Formula	Symmetry	System	Method	Remark	Result
orthorhombic Ir<sub>5</sub>B<sub>6</sub>	Cmmm, #65	-	ML-DFT (PBEsol)	-	G 92 GPa
rhombohedral SnZrPrSb<sub>2</sub>As	R3m, #160	-	ML-r²SCAN+rVV10	without LO-TO splitting	ω<sub>max</sub>(Γ) 208 cm^-1
bilayer Zr5Te2S4	-	-	ML-r²SCAN+rVV10	this method failed a lab check	energy per unit area required to separate the layers 0.39 J m⁻²
monoclinic Ba<sub>3</sub>B<sub>2</sub>Se<sub>6</sub> (010) surface	C2/c, #15	from the bulk band edges	ML-r²SCAN+rVV10	-	ionisation energy 4.4 eV
SrZnAl2S5	P21/c	-	ML-DFT (r2SCAN)	without LO-TO splitting	ω<sub>max</sub>(Γ) 522 cm^-1
trigonal NaGe<sub>3</sub>TeSe<sub>2</sub>S<sub>3</sub>	P3m1, #156	-	ML-DFT (r2SCAN)	-	bulk modulus B 27 GPa
amorphous As30Si5Se46Te19	-	-	ML-r²SCAN+D3	a learned potential made the glass	form. energy 0.0 eV per atom
Fe(110) on top of ZrMo<sub>2</sub>O<sub>8</sub>(001)	-	-	ML-r²SCAN+rVV10 with HSE06 band edges	this method failed a lab check	n-type SBH 0.6 eV
rhombohedral LaCa<sub>2</sub>Sr	R-3m, #166	-	ML-DFT (r2SCAN)	-	estimated energy gap 0.0 eV
Mg-Hf-Si-O-N glass (cation ratio Mg:Hf:Si = 50:31:19, N/(N+O) = 0.12)	-	-	ML-r²SCAN+rVV10	a learned potential made the glass	E 131 GPa
Ru5Pt	R-3m	(0001) surface	ML-DFT (r2SCAN)	-	surface energy 1.8 J m⁻²
RbTbS<sub>2</sub>(10-11) on MgGeP<sub>2</sub>(001)	-	-	ML-r²SCAN+rVV10	this method failed a lab check	work per unit area to separate the interface into two free surfaces 0.8 J m⁻²
orthorhombic YO(NO<sub>3</sub>) (yttrium oxynitrate)	Aem2, #39	-	ML-optB86b-vdW	-	estimated energy gap 2.7 eV
monoclinic HfAuNaO<sub>3</sub>	P2<sub>1</sub>/c, #14	-	ML-hybrid DFT (HSE06)	-	ion-clamped dielectric constant 4.4
1L BiOCl supported on MoSi<sub>2</sub>(110)	-	-	ML-r²SCAN+rVV10 with HSE06 band edges	this method failed a lab check	n-type SBH -0.5 eV
Cr3Ga on GaSb(110)	-	-	ML-DFT (r2SCAN)	-	interfacial energy 1.6 J m⁻²
trigonal Fr<sub>3</sub>H<sub>2</sub>Br	P-3m1, #164	-	ML-r²SCAN+rVV10	-	m<sub>h</sub> 1.6 mₑ
monoclinic Ag<sub>2</sub>TlCaGeF<sub>9</sub>	P2/m, #10	-	ML-DFT (r2SCAN)	-	m<sub>h</sub> 9 mₑ
amorphous Ge0.6Sc0.4O1.8 on SiGe3	-	-	ML-r²SCAN with hybrid band edges	a learned potential made the glass; this method failed a lab check	CBM of the insulator relative to the semiconductor 1.5 eV
monoclinic CoB<sub>2</sub>Cl<sub>8</sub>	C2/c, #15	-	ML-hybrid DFT (HSE06)	-	ion-clamped dielectric constant 2.8
tetragonal IrRh<sub>3</sub>Y<sub>2</sub>Si<sub>4</sub> (110) surface	P-4m2, #115	-	ML-BEEF-vdW, on RPBE's structures	-	energy of adsorption E<sub>ad</sub> of sulfur at the BEEF-vdW level -2.2 eV
Bi(0001)–layered boron nitride-type BN(0001) interface	-	-	ML-r²SCAN+rVV10 with HSE06 band edges	-	n-type SBH 2.9 eV
orthorhombic BAlSb<sub>2</sub>	Fdd2, #43	Al–B exchange defect, charge: 0	ML-r²SCAN+rVV10	-	energy required to interchange two atoms on nearby lattice sites 1.3 eV
trigonal Li<sub>4</sub>BaB<sub>2</sub>O<sub>6</sub>	P3m1, #156	-	ML-DFT (r2SCAN)	-	bulk modulus B 76 GPa